Estimates, from a fitted model

For each compound: ML-estimated static dielectric constant ε_s; ML-estimated heat of formation [eV atom⁻¹]; ML-estimated shear modulus [GPa]
EuGe₂O₅, 11.1 -2.4 59
Ca₂CoPt₂O₇, 11.1 -1.7 58
Y₁₂TiO₂₀, 15.0 -3.9 69
Yb₄Cu₅H₆SeO₁₇, 11.5 -1.9 41.9
K₃.₉₅Na₀.₀₅CrN₂O₁₀, 6.0 -1.3 10.4
hexagonal Zn₀.₉Fe₀.₁O (P6₃mc), 9.3 -1.8 43.7
PbSn₀.₆₅Ti₀.₃₅O₃, 524 -1.9 52
Zn₅Si₂S₉, 8.6 -1.0 29.2
AgTi2YO6, 138 -3.0 81
ScTaZn2O6, 23.6 -2.8 78
Al4Mn2Bi5O18 (Cccm), 26.3 -2.1 48.7
Sr₂Gd₃Mo₂F₂₁, 7.7 -3.7 26.4
Ba₃Ta₂CuO₉, 26.9 -3.0 70
Ba₂PrNbS₆, 36.4 -2.0 27.0
Ba5Ta3NO11, 21.8 -3.1 46.8
TiIrS4, 32.5 -0.9 37.9